## Gd4ZrRh (P-6m2)
ML-r2SCAN results
states at the Fermi level: 0.9 per eV per atom

## Sr3La9Si4Bi2 (R-3m)
ML-r2SCAN results
states at the Fermi level: 0.48 per eV per atom

## Ru2ZrSi2 (I4/mmm)
ML-r2SCAN results
states at the Fermi level: 0.39 per eV per atom

## Sn5Mg4 (I4/mmm)
ML-r2SCAN results
states at the Fermi level: 0.43 per eV per atom